{"compound": "tetragonal intermetallic Y₃Nb₄In₇", "space_group": "P4₂/nnm, tetragonal", "method": "ML-r2SCAN", "plasma frequency [eV]": 2.6}